These calculated values have been blurred a little, so none is exact.

Note on Ca migration by the interstitial mechanism in TiO2 (I41/amd, anatase, charge +2): migration energy (Em) for three-dimensional transport with approximate hybrid DFT (HSE06) is 1.0 eV.
Approximate r2SCAN (VASP, relaxed) predicts the E_seg (bulk → site) for substitutional In on Si site 4 of plane 2, with 4 Si nearest neighbors, in sample 24 of an amorphous Ti0.50Si0.50 contact to Si to be -0.49 eV.
Modelling vacancy-mediated B diffusion on the Ga sublattice in monoclinic gallium oxide (C2/m, β-phase, 3- charge state) with approximate DFT (r2SCAN), one finds that the highest saddle-point energy for solute jumps is 1.7 eV.
For a system consisting of vacancy-mediated Ta diffusion on the Ir sublattice in iridium, the approximate DFT (r2SCAN) highest saddle-point energy for solute jumps is 2.45 eV.
With approximate r2SCAN+rVV10 with HSE06 band edges, the barrier height for electrons going from BiClTe to PbBi2Te4 for PbBi2Te4/BiClTe bilayer is about -0.94 eV.
The transition level ε(3−/2−) measured from the VBM obtained with approximate hybrid DFT (HSE06) for a complex of Nb replacing W and a W-site vacancy (Nb_W–V_W) in 2H-tungsten diselenide (P63/mmc) is about 1.3 eV.
For a complex of substitutional Bi and substitutional Sb (Bi_Si–Sb_Si) in silicon, the approximate DFT (r2SCAN) transition level ε(+/2+) measured from the VBM is 0.2 eV.
With exchange and correlation described by approximate hybrid DFT (HSE06), the binding energy Eb for Fermi level at the conduction band minimum (isolated defects minus complex) for a complex of Ti replacing Si and the O interstitial (Ti_Si–O_i) in 4H-silicon carbide is about 0.77 eV.
This section concerns GaAs/ZnS0.625Te0.375 on GaAs(110), whose barrier height for holes going from GaAs to ZnS0.625Te0.375 in approximate HSE06+SOC is 0.40 eV.
Within the approximate r2SCAN+rVV10 with HSE06 band edges approximation, the barrier height for electrons going from AlSb to Gd2O3 for cubic Gd2O3(110)/zinc-blende AlSb(110) (remark: 4f levels left out) takes the value about 1.93 eV.
This section concerns orthorhombic V3B4(112) deposited on trigonal CaMg2Bi2(0001) (remark: this method failed a lab check: work of separation), whose work of separation in approximate r2SCAN+rVV10 is about 1.8 J/m².
Approximate r2SCAN (Ansatz, on a learned potential's structure, mesh ang: 32) predicts the grain boundary segregation energy per defect for a Σ11(332) GB in Mo with interstitial S at site 1 to be about -2.26 eV.
Within approximate hybrid DFT (HSE06), the binding energy Eb for neutral pair from neutral constituents (isolated defects minus complex) for Ca on Zr's site next to a vacancy of O in monoclinic ZrO2 (P21/c) (remark: the host may rearrange around Ca_Zr(0)) comes to 7.11 eV.
For tetragonal Zn3P2(001)/tetragonal InGaP2(001) [zincblende (100)], the barrier height for electrons going from InGaP2 to Zn3P2 expected from approximate r2SCAN+rVV10 with HSE06 band edges is 0.2 eV.
Note on Ti migration by the vacancy mechanism in CdTe (F-43m, zinc-blende, on Cd's site, paired with a vacancy of Cd, charge 0): highest saddle-point energy for solute jumps with approximate DFT (r2SCAN) is 1.53 eV.
